Estimated by a model fitted to DFT

ML-estimated r2SCAN+rVV10 run on HoAs(100)/NiAl(110) interface finished: work of separation = 1.55 J m-2
ML-estimated r2SCAN+rVV10 run on Zr(10-11)/Al5C3N(0001) interface (remark: this method failed a lab check: work of separation) finished: work of separation = 2.67 J m-2
ML-estimated r2SCAN+rVV10 run on Y4C5(100)/Pb(111) interface finished: work of separation = 1.25 J m-2
ML-estimated r2SCAN+rVV10 run on Ti2AlC(0001)/YZn(100) interface finished: work of separation = 3.52 J m-2
ML-estimated r2SCAN+rVV10 run on film of Pt3Sn(111) on YB-ended YB2(11−21) (remark: this method has passed no lab check, and failed one on pairs that react) finished: work of separation = 3.27 J m-2
ML-estimated r2SCAN+rVV10 run on Th(111)/SmRh(110) interface finished: work of separation = 2.66 J m-2
ML-estimated r2SCAN+rVV10 run on Fm-3m CoSi2(110) on Fd-3m LuIr2(111) finished: work of separation = 4.31 J m-2
ML-estimated r2SCAN+rVV10 run on TlI(010)/MgSb2O6(101) interface finished: work of separation = 0.51 J m-2
ML-estimated r2SCAN+rVV10 run on Sb2Te3(0001)/t-ZrO2(101) interface finished: work of separation = 0.34 J m-2
ML-estimated r2SCAN+rVV10 run on InGaN2(100) [wurtzite (11-20)]/Cu3TaSe4(100) interface finished: work of separation = 1.19 J m-2
ML-estimated r2SCAN+rVV10 run on C2/m Ni3Sn4(20-1) on Pa-3 MgTe2(110) (remark: this method failed a lab check: work of separation) finished: work of separation = 1.41 J m-2
ML-estimated r2SCAN+rVV10 run on TaRuSb(110)/BAs(111)B interface finished: work of separation = 1.83 J m-2
ML-estimated r2SCAN+rVV10 run on Ti9Se2(100)/RbLuS2(0001) interface (remark: this method failed a lab check: work of separation) finished: work of separation = 0.34 J m-2
ML-estimated r2SCAN+rVV10 run on ZrGeTe4(010)/hexagonal MoS2(0001) interface finished: work of separation = 0.2 J m-2
ML-estimated r2SCAN+rVV10 run on Ag(100)/WSe2(0001) interface (remark: this method failed a lab check: work of separation) finished: work of separation = 0.8 J m-2
ML-estimated r2SCAN+rVV10 run on P63/mmc MnAs(10-10) on Pnma MoO3(100) (remark: this method failed a lab check: work of separation) finished: work of separation = 1.06 J m-2